ML-r2SCAN with HSE06 band edges predicts that N_O in ordered Ga0.5Al1.5O3 (R-3) (remark: further charges may be stable) has a transition level ε(0/-1) measured from the VBM of 2.76 eV.

ML-r2SCAN with HSE06 band edges predicts that v_Te in In4Zn5As4Te5 (Imm2) (remark: further charges may be stable) has a transition level ε(0/-1) measured from the VBM of 1.00 eV.

ML-r2SCAN with HSE06 band edges gives N_O in β-CaB4O7 (remark: further charges may be stable) a transition level ε(0/-1) measured from the VBM of 2.50 eV.

ML-HSE06 hybrid DFT gives interstitial H in Sr(SCN)2 (C2/c) (remark: further charges may be stable) a transition level ε(0/-1) measured from the VBM of 2.67 eV.

ML-HSE06 hybrid DFT gives In_Li in Sn15Li14Sr3Se25 (P-1) (remark: further charges may be stable) a transition level ε(0/-1) measured from the VBM of 1.21 eV.

ML-r2SCAN with HSE06 band edges predicts that C on O's site in MgSiO3 (Pbca) (remark: further charges may be stable) has a transition level ε(0/-1) measured from the VBM of 3.67 eV.

ML-HSE06 hybrid DFT gives N on Sb's site in InSbO4 (P21/c) (remark: further charges may be stable) a transition level ε(0/-1) measured from the VBM of 2.17 eV.

ML-DD-RSH-CAM gives Al_Si in ZnSiAs2 (I-42d) (remark: further charges may be stable) a transition level ε(0/-1) measured from the VBM of 0.02 eV.

ML-r2SCAN with HSE06 band edges gives Ge_V in V2Ca2O7 (C2/m) (remark: further charges may be stable) a transition level ε(0/-1) measured from the VBM of 1.54 eV.

ML-HSE06 hybrid DFT gives N on O's site in Ca2(Se2O5)(SeO3) (P-1) (remark: further charges may be stable) a transition level ε(0/-1) measured from the VBM of 2.17 eV.

ML-r2SCAN+rVV10 with HSE06 band edges predicts that Ru on Sn's site in SnS2 (P21/c) (remark: further charges may be stable) has a transition level ε(0/-1) measured from the VBM of 2.09 eV.

ML-r2SCAN with HSE06 band edges gives S_F in Sr2SF2 (I4/mmm) (remark: further charges may be stable) a transition level ε(0/-1) measured from the VBM of 1.17 eV.